These calculated values have been blurred a little, so none is exact

compound & symmetry & case & method & remark & result \\
\hline
Sc2O3 & - & N on O moving with a neighbouring V_O [-1], bixbyite & approximate r2SCAN & - & hopping barrier for long-range diffusion (in all three dimensions) 3.06 eV \\
3C-SiC & - & nearest-neighbor pair of O in place of one C atom and an O atom occupying a C site & approximate HSE06 & - & E_B (neutral) 0.74 eV \\
hafnon, HfSiO4 & - & B occupying one Si site adjacent to the Si_Hf substitutional defect & approximate HSE06 & - & transition level for 0/-1 relative to the VBM 1.68 eV \\
w-AlN & - & S_N-Y_Al complex & approximate HSE06 & - & binding energy, neutral complex from neutral partners 0.52 eV \\
α-Al2O3 & - & complex of Cl replacing an O atom and a V_O vacancy & approximate HSE06 & - & distance of the +2/+1 level below the conduction band 4.78 eV \\
zinc-blende GaP & - & Te on P's site next to Zn on Ga's site & approximate HSE06 & - & neutral complex dissociation energy 3.23 eV \\
Ga2O3 & C2/m & +5 state of Ta interstitial, β-phase & approximate HSE06 & In r2SCAN a form with the displaced host atom further from the guest, or the host further rearranged, lies up to 0.3 eV below the lowest compact form; The r2SCAN search in 240 sites also met a path whose top is at only about 1.6 eV & hopping barrier for long-range diffusion (along [0 1 0]) 1.69 eV \\
BN & - & Li_i in the +1 charge state, zinc-blende & approximate r2SCAN & - & hopping barrier for long-range diffusion (in all three dimensions) 1.41 eV \\
ferroelectric orthorhombic HfO2 & - & complex of a V_Hf vacancy and a H_i interstitial & approximate HSE06 & the host may rearrange around v_Hf–H_i(0); the host may rearrange around v_Hf(-1); v_Hf can rearrange into a lower defect & reaction energy gain for v_Hf(-1) + H_i(+1) → v_Hf–H_i(0) 1.25 eV \\
wurtzite ZnO & P63mc & vacant Zn site directly beside a single Ag atom replacing Zn & approximate HSE06 & - & fixed-charge binding energy (q = -1) 1.07 eV \\
monoclinic ZrO2 & - & C at an O site next to N in place of one O atom & approximate HSE06 & a level of C_O–N_O may be missing & complex binding energy, C_O(+2) + N_O(-1) → C_O–N_O(+1) 2.52 eV \\
diamond cubic Si & Fd-3m & In substituting for Si & approximate HSE06 & - & energy of the 0/-1 transition above the valence band top 0.05 eV \\
InGaZnO4 & P2/m & nearest-neighbour configuration of a single Ga vacancy and substitutional Zn on the Ga site, an ordered alloy & approximate HSE06 & the host may rearrange around Zn_Ga–v_Ga(+2); Zn_Ga–v_Ga(+2) has rearranged away from the named sites; Zn_Ga–v_Ga(+1) can rearrange into a lower defect; the host may rearrange around Zn_Ga–v_Ga(+1) & +2/+1 thermodynamic level (from VBM) 0.57 eV \\
garnet Y3Al5O12 & - & Zn interstitial [+2] & approximate r2SCAN & - & hopping barrier for long-range diffusion (in all three dimensions) 1.02 eV \\
SiGe, ordered as zinc blende (the real alloy is random) & - & complex of a P atom occupying a Ge site and a missing Si atom & approximate HSE06 & - & binding energy for P_Ge(+1) + v_Si(0) → P_Ge–v_Si(+1) 0.54 eV \\
α-quartz SiO2 & - & Si vacancy paired with an extra Li atom between lattice sites at nearest-neighbour distance & approximate HSE06 & the atom fills the vacancy; v_Si–Li_i(-3) may not be converged & -2/-3 charge-state transition energy above the VBM 4.35 eV \\
tetragonal rutile SnO2 & - & Al in place of one Sn atom paired with N replacing an O atom & approximate HSE06 & N_O(+4) may not be converged; the host may rearrange around N_O(+4) & energy lowering upon pairing, Al_Sn(0) + N_O(+4) → Al_Sn–N_O(+4) 4.28 eV \\
HfZrO4 & Pc & single Ga atom replacing Hf immediately neighbouring one Y atom in place of a host Zr atom, an ordered alloy & approximate HSE06 & the host may rearrange around Ga_Hf–Y_Zr(+2); the host may rearrange around Ga_Hf(+1); the host may rearrange around Y_Zr(+1) & binding energy (positive if they attract) (Ga_Hf(+1) + Y_Zr(+1) → Ga_Hf–Y_Zr(+2)) 1.15 eV \\
zinc-blende AlAs & - & O at a site normally held by As and O substituting for As on neighbouring sites & approximate HSE06 & the host may rearrange around O_As–O_As(0) & +2/0 charge-state transition energy above the VBM 0.58 eV \\
zinc-blende InP & - & S on the P sublattice and P at a site normally held by In on neighbouring sites & approximate HSE06 & - & equilibrium binding energy at the valence band's top -1 eV \\
ZnSe & F-43m & Sn migration by the interstitial mechanism, zinc-blende, charge 0 & approximate HSE06 & - & migration barrier (in all three dimensions) 1.11 eV \\
zinc-blende GaAs & F-43m & V_As-H_i pair & approximate HSE06 & v_As–H_i can rearrange into a lower defect; v_As can rearrange into a lower defect & complex binding energy, v_As(-1) + H_i(+1) → v_As–H_i(0) 1.96 eV \\
germanium & - & Si on the Ge sublattice paired with a single H interstitial at nearest-neighbour distance & approximate HSE06 & - & stabilization energy of the pair in Si_Ge(0) + H_i(+1) → Si_Ge–H_i(+1) -0.28 eV \\
bixbyite In2O3 & - & Al at a site normally held by In as a nearest neighbour of one Mo atom in place of a host In atom & approximate HSE06 & - & association energy for Al_In(0) + Mo_In(+1) → Al_In–Mo_In(+1) 0.03 eV \\
WSe2 & P63/mmc & interstitial Br atom [+1], bulk 2H & approximate HSE06 & - & energy barrier for diffusion (excluding formation) (within the (0 0 1) plane) 0.17 eV \\
β-Si3N4 & - & vacant Si site and O occupying one N site on neighbouring sites & approximate HSE06 & the host may rearrange around O_N–v_Si(+1); O_N–v_Si can rearrange into a lower defect; v_Si can rearrange into a lower defect & complex binding energy for total charge +1 1.13 eV \\
GaSb & F-43m & interstitial Mg atoms [+2], zinc-blende & approximate HSE06 & - & activation energy for migration (in all three dimensions) 0.98 eV \\
rutile (TiO2) & - & first-neighbour pair formed by the Ga-on-Ti substitution and Nb substituting for Ti & approximate HSE06 & sensitive to the host's soft mode & association energy for Ga_Ti(-1) + Nb_Ti(0) → Ga_Ti–Nb_Ti(-1) 0.28 eV \\
rock-salt MgO & - & nearest-neighbor pair of a vacant Mg site and a Ga_Mg substitution & approximate HSE06 & - & transition level above valence band (-1/-3) 6.53 eV \\
rhombohedral LaAlO3 & - & vacant O site and the N_O substitutional defect on neighbouring sites & approximate HSE06 & - & binding energy for N_O(-1) + v_O(+1) → N_O–v_O(0) 0.67 eV \\